Machine-learning estimates, not calculations

- PtGe (001) [Pnma]/Ir4Si5 (001) [P21/m]: ML-r2SCAN+rVV10 work of separation 3.42 J/m^2
- TiW (100) [Fd-3m] [bcc (100)]/NdZn (111) [Pm-3m]: ML-r2SCAN+rVV10 work of separation 2.91 J/m^2
- La (0001) [P63/mmc]/SnS2 (0001) [P-3m1]: ML-r2SCAN+rVV10 (remark: this method failed a lab check: work of separation) work of separation 2.98 J/m^2
- I4/mcm CuAl2(211) on Cmcm CaAg(010): ML-r2SCAN+rVV10 work of separation 1.75 J/m^2
- film of Rh (111) on RhSi (110): ML-r2SCAN+rVV10 (remark: this method has passed no lab check, and failed one on pairs that react) work of separation 4.02 J/m^2
- R-3m TlErS2(0001) on Ibam Ba2ZnAs2(010): ML-r2SCAN+rVV10 work of separation 0.37 J/m^2
- YSi2 (10-11) [P6/mmm]/NbSi2 (10-11) [P6222]: ML-r2SCAN+rVV10 work of separation 2.23 J/m^2
- AgYTe2 (001) [P-421m]/BaTe (100) [Fm-3m]: ML-r2SCAN+rVV10 work of separation 0.49 J/m^2
- P6/mmm TiB2(10-12) on F-43m ScAuSn(110): ML-r2SCAN+rVV10 (remark: this method failed a lab check: work of separation) work of separation 3.2 J/m^2
- Cmcm YSi(111) on R3m BaTiO3(11-20): ML-r2SCAN+rVV10 (remark: this method failed a lab check: work of separation) work of separation 1.44 J/m^2
- Cmcm ScSi(001) on P2/c GdTaO4(010): ML-r2SCAN+rVV10 (remark: this method failed a lab check: work of separation) work of separation 1.28 J/m^2
- film of La (001) on OsB2 (110): ML-r2SCAN+rVV10 (remark: this method has passed no lab check, and failed one on pairs that react) work of separation 2.9 J/m^2